# Output of a DFT surrogate for real and hypothetical materials

We ran ML-DFT-r2SCAN on a Ta3Ca gate electrode on HfSiO4 (remark: a learned potential made the glass; this method failed a lab check) and found that its effective work function is 3.68 eV. When Cs2NiGaO4 (space group I-4) is calculated with ML-DFT-r2SCAN, the average linear thermal expansivity at room temperature is 13.0 10⁻⁶/K. When the Si (100)–Hf2Ga3 interface is calculated with ML-DFT-r2SCAN, the γ_int is 0.85 J/m2. When the NaSbO3–LaAlO3 heterointerface, (001) orientation, at the in-plane lattice constant of LaAlO3 is calculated with an ML model of a dielectric-dependent hybrid + spin-orbit coupling (remark: this method failed a lab check), the valence band offset (NaSbO3 relative to LaAlO3) is -0.92 eV.